Surrogate-model predictions

crystal & method & remark & work of separation [J/m²] \\
\hline
Pbam Ca2SnO4(010) on P63/mmc K3As(0001) & ML-estimated r²SCAN+rVV10 & - & 1.19 \\
Fm-3m LaBi(100) on Pnma SrY2O4(001) & ML-estimated r²SCAN+rVV10 & this method failed a lab check: work of separation & 1.01 \\
Pm-3m K$_{3}$AuO(110)/Fm-3m Xe(110) & ML-estimated r²SCAN+rVV10 & - & 0.15 \\
P6$_{3}$/mcm Hf$_{5}$Ge$_{3}$(0001)/P6$_{3}$/mmc InSe(0001) & ML-estimated r²SCAN+rVV10 & this method failed a lab check: work of separation & 2.09 \\
Fm-3m Ir(110)/Pnma BaCO$_{3}$(001) & ML-estimated r²SCAN+rVV10 & this method failed a lab check: work of separation & 0.58 \\
Fm-3m HfC(100)/I4/mcm V$_{5}$Si$_{3}$(110) & ML-estimated r²SCAN+rVV10 & - & 3.89 \\
P4/nmm TmOI(001)/F-43m AlP(100) & ML-estimated r²SCAN+rVV10 & - & 0.49 \\
I4/mmm HfH$_{2}$(112)/I-43d Cu$_{15}$Si$_{4}$(100) & ML-estimated r²SCAN+rVV10 & - & 2.77 \\